a-Hf-La-Zr-Al-O (cation ratio Hf:La:Zr:Al = 40:24:20:16); ML-r²SCAN+rVV10 (remark: a learned potential made the glass); elastic modulus: 122 GPa
a-Zr-Al-Ti-O (cation ratio Zr:Al:Ti = 42:31:27); ML-r²SCAN+rVV10 (remark: a learned potential made the glass); elastic modulus: 139 GPa
titanium-molybdenum-nickel metallic glass (63 at.% Ti, 20 at.% Mo and 17 at.% Ni); ML-r2SCAN (remark: a learned potential made the glass; the modulus is about 15% above a fully relaxed glass's); elastic modulus: 103 GPa
a-Si:H (22 at.% H, 2.630 g/cc); ML-r²SCAN+rVV10 (remark: a learned potential made the glass); elastic modulus: 132 GPa
a-Hf-La-Zr-O (cation ratio Hf:La:Zr = 61:25:14); ML-r²SCAN+rVV10 (remark: a learned potential made the glass); elastic modulus: 124 GPa
amorphous Ca58Ni27H15 at 2.205 g/cm³; ML-r²SCAN+rVV10 (remark: a learned potential made the glass); elastic modulus: 34.5 GPa
a-IGZO (In:Ga:Zn = 56:29:15); ML-r²SCAN+rVV10 (remark: a learned potential made the glass); elastic modulus: 107 GPa
a-(Hf$_{0.95}$Si$_{0.05}$)O$_{2}$; ML-r²SCAN+rVV10 (remark: a learned potential made the glass); elastic modulus: 148 GPa
amorphous arsenic-phosphorus-tellurium (20 at.% As, 49 at.% P and 31 at.% Te); ML-r²SCAN+rVV10 (remark: a learned potential made the glass); elastic modulus: 25.0 GPa
amorphous Si62B13Sr13Ti12 oxide; ML-r²SCAN+rVV10 (remark: a learned potential made the glass); elastic modulus: 58 GPa
iron-chromium-cobalt-boron metallic glass (64 at.% Fe, 10 at.% Cr, 9 at.% Co and 17 at.% B); ML-r2SCAN (remark: a learned potential made the glass; the modulus is about 15% above a fully relaxed glass's); elastic modulus: 165 GPa
amorphous In63Zn30Ga7 oxide; ML-r²SCAN+rVV10 (remark: a learned potential made the glass); elastic modulus: 105 GPa
amorphous Zr50Ti35Mo15 oxynitride with 50% N; ML-r²SCAN+rVV10 (remark: a learned potential made the glass); elastic modulus: 150 GPa
a-Si$_{24.9}$La$_{9.7}$Zr$_{4.3}$O$_{37.3}$N$_{23.8}$; ML-r²SCAN+rVV10 (remark: a learned potential made the glass); elastic modulus: 111 GPa
a-Hf$_{30.8}$Nb$_{5.9}$O$_{37.4}$N$_{26}$; ML-r²SCAN+rVV10 (remark: a learned potential made the glass); elastic modulus: 161 GPa
amorphous Si/B-doped Y$_{2}$O$_{3}$ (9 cation % Si and 6 cation % B); ML-r²SCAN+rVV10 (remark: a learned potential made the glass); elastic modulus: 109 GPa
amorphous silver-selenium (21 at.% Ag and 79 at.% Se); ML-r²SCAN+rVV10 (remark: a learned potential made the glass); elastic modulus: 23.1 GPa
niobium-molybdenum-tantalum metallic glass (47 at.% Nb, 36 at.% Mo and 17 at.% Ta); ML-r2SCAN (remark: a learned potential made the glass; the modulus is about 15% above a fully relaxed glass's); elastic modulus: 125 GPa
a-Si$_{31.2}$Mg$_{5.5}$O$_{53.8}$N$_{9.5}$; ML-r²SCAN+rVV10 (remark: a learned potential made the glass); elastic modulus: 94 GPa
a-Zr-Al-Ta-O (cation ratio Zr:Al:Ta = 48:29:23); ML-r²SCAN+rVV10 (remark: a learned potential made the glass); elastic modulus: 130 GPa
amorphous Si44H35N21 at 2.136 g/cm³; ML-r²SCAN+rVV10 (remark: a learned potential made the glass); elastic modulus: 85 GPa
a-La-Hf-P-O (cation ratio La:Hf:P = 45:29:26); ML-r²SCAN+rVV10 (remark: a learned potential made the glass); elastic modulus: 81 GPa
a-Zn-Ge-Ga-O (cation ratio Zn:Ge:Ga = 61:33:6); ML-r²SCAN+rVV10 (remark: a learned potential made the glass); elastic modulus: 83 GPa
a-Al-Ti-La-Zr-O (cation ratio Al:Ti:La:Zr = 53:17:15:15); ML-r²SCAN+rVV10 (remark: a learned potential made the glass); elastic modulus: 125 GPa